Properties predicted by machine learning for possibly hypothetical materials (not simulated directly).

Compound & Method & Remark & Electron barrier [eV] \\
\hline
Nb$_{3}$Pb/ZnO(000-1) stack & ML-r2SCAN with HSE06 band edges & this method failed a lab check & 0.3 \\
CoSn$_{2}$/4H-SiC(000-1) stack & ML-r2SCAN with HSE06 band edges & this method failed a lab check & 1.6 \\
TiS/c-BN(110) stack & ML-r2SCAN with HSE06 band edges & this method failed a lab check & 3.0 \\
TiNi$_{2}$Ga/CdSe(000-1) stack & ML-r2SCAN with HSE06 band edges & this method failed a lab check & 0.1 \\
TiAl$_{2}$/InGaAs$_{2}$(001) stack & ML-r2SCAN with HSE06 band edges & this method failed a lab check & -0.2 \\
NbRh3 on Ge(111) & ML-r2SCAN with HSE06 band edges & this method failed a lab check & 0.6 \\
LaZn on ZnSe(001) & ML-r2SCAN with HSE06 band edges & this method failed a lab check & 0.3 \\
TiAl$_{2}$/AlSb(001) stack & ML-r2SCAN with HSE06 band edges & this method failed a lab check & 0.9 \\
Nb3Os on Ge(001) & ML-r2SCAN with HSE06 band edges & this method failed a lab check & 0.5 \\
PtPb$_{4}$/SiGe(001) stack & ML-r2SCAN with HSE06 band edges & this method failed a lab check & 0.8 \\
Ni2In3 on GaN(0001) & ML-r2SCAN with HSE06 band edges & this method failed a lab check & 0.8 \\
Pd$_{2}$Si/ZnO(0001) stack & ML-r2SCAN with HSE06 band edges & this method failed a lab check & -0.4 \\